In place of calculations or measurements, all entries below give a machine-learned model's estimate of what the named method would yield. Some random noise has been added.

Property: binding energy (separated minus paired, all defects neutral); system: the W_Ge substitutional defect immediately neighbouring the Cu_Ge substitutional defect in germanium; ML-predicted HSE06 value: 0.63 eV.
Based on ML-predicted HSE06, the pair dissociation energy (energy needed to split the neutral pair into isolated neutral defects) for a complex of an extra Co atom between lattice sites and substitutional N on the O site at nearest-neighbour separation in Y2O3 is estimated at 4.32 eV.
The value we adopt for the ML-predicted HSE06 pair binding strength (energy by which the neutral pair lies below its separate neutral constituents) of SiGe, ordered as zinc blende (the real alloy is random) with Na on the Ge sublattice sitting right next to a single Y atom replacing Ge is 2.99 eV.
The short answer is that the ML-predicted HSE06 trapping energy (energy released when the neutral cluster binds one more neutral interstitial) for germanium containing Cl at an interstitial site attached to the vacancy-centred Bi3V cluster is about 1.90 eV.
We consider Nb on the Ge sublattice next to the F-on-O substitution in rutile GeO2, for which the ML-predicted HSE06 binding energy (separated minus paired, all defects neutral) is about 0.68 eV.
For an overlayer of Sb(0001) on corundum-type Al2O3(0001) with F at a dose of 9.5e14 cm^-2 at the buried interface (remark: not checked against measurements), we find the ML-predicted r2SCAN relaxed work of separation to be 1.2 J/m2.
Here the segregation energy (negative when the best interface site is more stable than a site inside the semiconductor) for an interstitial Zn atom at the interface of Si(111) with an overlayer of TiNi2Ga (remark: an idealized interface) is given by ML-predicted r2SCAN as about -0.9 eV.
The value we adopt for the ML-predicted r2SCAN work of separation of an interface holding 5.1 atoms of H per square nanometre between Ag(001) and Al2O3(0001) (corundum structure) (remark: not checked against measurements) is 0.46 J/m².
The table lists the ML-predicted r2SCAN+rVV10 work of separation (relaxed, with the impurity staying on whichever surface gives the lower energy) for the Rh(111)/WO3(010) (monoclinic tungsten trioxide structure) boundary decorated with H at 0.59 monolayer coverage (remark: this method failed a lab check: a work of adhesion's change between two substrates) as about 0.6 J/m2.
Here the relaxed work of separation (impurity left on the energetically preferred surface) for the Al3Sc(111)/TiSi2(111) (C54 structure) stack with Mg at an areal density of 4.5 nm^-2 between the layers (remark: not checked against measurements) is given by ML-predicted r2SCAN as 1.6 J/m2.
The table lists the ML-predicted r2SCAN+rVV10 relaxed adhesion energy (work per area to split the interface, minimized over which surface keeps the impurity) for a film of Au(001) on zircon-type HfSiO4(100) with 8.9 atoms of O per square nanometre at the interface (remark: this method failed a lab check: a work of adhesion's change between two substrates) as about 0.7 J/m2.
